Machine-learning estimates, not calculations

| Compound | Functional | Remark | Work of separation [J/m²] |
|---|---|---|---|
| Al (100) on a PdAs2 (100) substrate | estimated r2SCAN+rVV10 | - | 1.7 |
| Lu (10-11) on a NbAs (101) substrate | estimated r2SCAN+rVV10 | - | 3.9 |
| Cu (111) on a Ni (110) substrate | estimated r2SCAN+rVV10 | - | 3.6 |
| YGa2 (0001) on a K2SO4 (001) substrate | estimated r2SCAN+rVV10 | this method failed a lab check: work of separation | 0.6 |
| Fd-3m Bi2Ru2O7(100) on P42/mnm MoO2(001) | estimated r2SCAN+rVV10 | - | 2.6 |
| Pt2Si3 (0001) on an ε-GaSe (0001) substrate | estimated r2SCAN+rVV10 | this method failed a lab check: work of separation | 1.1 |
| MoGe2 (001) on a Nb3Te4 (10-10) substrate | estimated r2SCAN+rVV10 | - | 1.6 |
| In (110) on a Hf2S (10-10) substrate | estimated r2SCAN+rVV10 | - | 1.9 |
| Fm-3m Ag(100) on Pm-3m MgAg(100) | estimated r2SCAN+rVV10 | - | 2 |
| R-3m SrSn2As2(0001) on C2/c SrGa4O7(110) | estimated r2SCAN+rVV10 | this method failed a lab check: work of separation | 0.6 |
| BeTe (110) on a CuGaSe2 (101) substrate | estimated r2SCAN+rVV10 | - | 0.4 |
| MoP (0001) on a NaInSe2 (10-14) substrate | estimated r2SCAN+rVV10 | this method failed a lab check: work of separation | 2.5 |
| NiS (11-20) on a BaSiO3 (001) substrate | estimated r2SCAN+rVV10 | this method failed a lab check: work of separation | 0.6 |
| Zn (0001) on a BeO (0001)A substrate | estimated r2SCAN+rVV10 | this method failed a lab check: work of separation | 1.3 |
| LiTl (110) on an AlTi4N3 (0001) substrate | estimated r2SCAN+rVV10 | - | 2.6 |
| Nb3B2 (100) on a SrNiF6 (11-20) substrate | estimated r2SCAN+rVV10 | this method failed a lab check: work of separation | 4.6 |